Machine-learning estimates for materials that may not exist (not first-principles results):

| Crystal | Symmetry | Case | Functional | Result |
|---|---|---|---|---|
| orthorhombic Pb8PtPd7Al8 | Pmm2, #25 | (001) slab | ML-RPBE | adsorption energy of CH3 by RPBE 1.11 eV |
| tetragonal PdNdAsO | P4/nmm, #129 | (102) slab | ML-DFT-r2SCAN | adsorption energy of H2O by r2SCAN -0.85 eV |
| monoclinic Cu3ZrGe2O9 | P2_1, #4 | (012) slab | ML-RPBE | adsorption energy of COOH by RPBE -0.61 eV |
| Co3Al2Si | P-3m1 | (0001) surface | ML-RPBE | adsorption energy of CO by RPBE -1.37 eV |
| orthorhombic AlNaK2P2 | Ibam, #72 | (101) slab | an ML model of the study of adsorption in HSE06 (starting from r²SCAN's structures) | adsorption energy of CO by HSE06 -0.44 eV |
| Na4Ti4Tc2O17 | Pna21 | (010) surface | ML-RPBE | adsorption energy of O by RPBE 2.90 eV |
| hexagonal Ho (holmium) | P6_3/mmc, #194 | (0001) slab | an ML model of the study of adsorption in HSE06 (starting from r²SCAN's structures) | adsorption energy of NH3 by HSE06 -0.99 eV |
| Ta4PtC2 | P3m1 | (11-20) surface | ML-DFT-r2SCAN | adsorption energy of NH3 by r2SCAN -1.50 eV |